| formula | space group | method | strongest infrared line [cm-1] |
|---|---|---|---|
| SnBaSr2S5 | Cmc21 | ML-DFT (r2SCAN) | 201 |
| ordered Ba1.8Sr1.2Sc2O6 | P2 | ML-DFT (r2SCAN) | 312 |
| Be3K2SiAs4 | C222 | ML-DFT (r2SCAN) | 434 |
| Sc2SiO5 | Pnma | ML-DFT (r2SCAN) | 746 |
| Ba2ZnO2F2 | I4/mmm | ML-r2SCAN and HSE06 | 217 |
| Sr4PrO10B3 | Cm | ML-DFT (r2SCAN) | 1255 |
| HgGeO3 | Pbca | ML-DFT (r2SCAN) | 696 |
| ScLiCs2Cl6 | R-3m | ML-r2SCAN+rVV10 and r2SCAN | 307 |
| GaScS2 | R-3m | ML-DFT (r2SCAN) | 216 |
| BiAl2Sb | I-42d | ML-r2SCAN+rVV10 and r2SCAN | 299 |
| AuPb9YSr3Se14 | Pm | ML-r2SCAN+rVV10 and r2SCAN | 75 |
| Ru2In3Br9 | Cmc21 | ML-r2SCAN+U+rVV10 and HSE06 | 204 |
| Hf3Lu2B2O12 | R3m | ML-r2SCAN and HSE06 | 959 |
| ordered Cs0.5Li0.5ReO4 | P-3m1 | ML-DFT (r2SCAN) | 928 |
| InGa2LuO6 | C2/c | ML-DFT (r2SCAN) | 483 |
| KNbOBr4 | C2 | ML-DFT (r2SCAN) | 716 |
| ordered Mg0.25Cd0.25Zn0.5P | P21 | ML-DFT (r2SCAN) | 273 |
| Rb2NiW2O8 | P-1 | ML-r2SCAN+U and HSE06 | 752 |
| Cs3BP2 | C2/c | ML-DFT (r2SCAN) | 1196 |
| Na(H2SeO3)(HSeO3) | Pc | ML-DFT (r2SCAN) | 2826 |
| NiBa3Sb2O9 | P-3m1 | ML-r2SCAN+U and HSE06 | 317 |
| ordered W0.5Mo0.5SeS | P-3m1 | ML-r2SCAN+rVV10 and r2SCAN | 316 |
| Ag2CuHgF6 | P21/c | ML-r2SCAN and HSE06 | 411 |
| CoTi6Zr2SrTeO22 | C2 | ML-r2SCAN+U and HSE06 | 444 |
| Ca3TeO6 (tricalcium tellurate) | R-3 | ML-r2SCAN and HSE06 | 475 |
| BaZrGa2O6 | R-3 | ML-DFT (r2SCAN) | 415 |
| Ra7Pt(BO3)6 | R-3 | ML-DFT (r2SCAN) | 1211 |
| Eu4OH6 | P63mc | ML-r2SCAN+rVV10 and HSE06 | 692 |
| SnBa6O8 | Fm-3m | ML-DFT (r2SCAN) | 209 |
| ScLiH4 | Pbcn | ML-DFT (r2SCAN) | 764 |
| Sr2AgAs | Fm-3m | ML-DFT (r2SCAN) | 113 |
| BiAgF4 | P4/mmm | ML-DFT (r2SCAN) | 108 |